At the ML-HSE06+SOC level, InAs0.5625P0.4375/In0.5Al0.0625Ga0.4375As on InP(001) (remark: this method failed a lab check) shows a VBO (InAs₀.₅₆₂₅P₀.₄₃₇₅ − In₀.₅Al₀.₀₆₂₅Ga₀.₄₃₇₅As) of -0.06 eV.

According to ML-HSE06+SOC, Hg₀.₁₈₇₅Cd₀.₆₈₇₅Mg₀.₁₂₅Se/In₀.₁₂₅Al₀.₇₅Ga₀.₁₂₅As₀.₀₆₂₅P₀.₀₆₂₅Sb₀.₈₇₅ on a (110) CdSe₀.₅Te₀.₅ substrate (remark: this method failed a lab check) has a VBO (Hg₀.₁₈₇₅Cd₀.₆₈₇₅Mg₀.₁₂₅Se − In₀.₁₂₅Al₀.₇₅Ga₀.₁₂₅As₀.₀₆₂₅P₀.₀₆₂₅Sb₀.₈₇₅) of -1.07 eV.

At the ML-HSE06+SOC level, InAs₀.₁₂₅P₀.₈₇₅/In₀.₂₅Ga₀.₇₅As₀.₉₃₇₅P₀.₀₆₂₅ on a (001) In₀.₆₈₇₅Ga₀.₃₁₂₅As substrate (remark: this method failed a lab check) shows a VBO (InAs₀.₁₂₅P₀.₈₇₅ − In₀.₂₅Ga₀.₇₅As₀.₉₃₇₅P₀.₀₆₂₅) of -0.47 eV.

According to ML-HSE06+SOC, Si₀.₉₃₇₅Ge₀.₀₆₂₅/Si₀.₉₆₈₇₅Ge₀.₀₃₁₂₅ on a (001) Ge substrate (remark: this method failed a lab check) has a VBO (Si₀.₉₃₇₅Ge₀.₀₆₂₅ − Si₀.₉₆₈₇₅Ge₀.₀₃₁₂₅) of 0.01 eV.

At the ML-HSE06+SOC level, silicon/In₀.₃₇₅Ga₀.₆₂₅P on a (001) Si₀.₅Ge₀.₅ substrate (remark: this method failed a lab check) shows a VBO (Si − In₀.₃₇₅Ga₀.₆₂₅P) of 0.16 eV.

According to ML-HSE06+SOC, MgS0.625Se0.375/InP on InAs(001) (remark: this method failed a lab check) has a VBO (MgS₀.₆₂₅Se₀.₃₇₅ − InP) of -1.42 eV.

At the ML-HSE06+SOC level, AlAs₀.₁₂₅P₀.₈₇₅/In₀.₄₃₇₅Al₀.₁₂₅Ga₀.₄₃₇₅P on a (001) GaAs substrate (remark: this method failed a lab check) shows a VBO (AlAs₀.₁₂₅P₀.₈₇₅ − In₀.₄₃₇₅Al₀.₁₂₅Ga₀.₄₃₇₅P) of -0.29 eV.

At the ML-HSE06+SOC level, In₀.₃₇₅Ga₀.₆₂₅As₀.₅Sb₀.₅/AlAs₀.₁₂₅Sb₀.₈₇₅ on a (110) InP substrate (remark: this method failed a lab check) shows a VBO (In₀.₃₇₅Ga₀.₆₂₅As₀.₅Sb₀.₅ − AlAs₀.₁₂₅Sb₀.₈₇₅) of 0.18 eV.